Surrogate-model predictions

m-HfO2, Ba_Hf-O_i pair | ML-estimated HSE06 | fixed-charge binding energy for Ba_Hf(0) + O_i(0) → Ba_Hf–O_i(0): 1.6 eV